These calculated values have been blurred a little, so none is exact

## monoclinic HfO2, nearest-neighbour configuration of substitutional In on the Hf site and Zr occupying one Hf site
approximate HSE06 results
binding energy in the neutral charge state: -0.03 eV

## wurtzite GaN (space group P63mc), Zn occupying one Ga site adjacent to one Ca atom in place of a host Ga atom
approximate HSE06 results
remark: the host may rearrange around Ca_Ga–Zn_Ga(+1)
pair binding energy (Ca_Ga(+1) + Zn_Ga(0) → Ca_Ga–Zn_Ga(+1)): 0.92 eV

## 4H-SiC, single B atom replacing C with a single Cl atom replacing C as its nearest neighbour
approximate HSE06 results
binding energy of the complex formed via B_C(-1) + Cl_C(-1) → B_C–Cl_C(-2): 0.21 eV

## wurtzite AlN, nearest-neighbour pair of Mg occupying one Al site and Sc substituting for Al
approximate HSE06 results
complex binding energy for total charge 0: 0.07 eV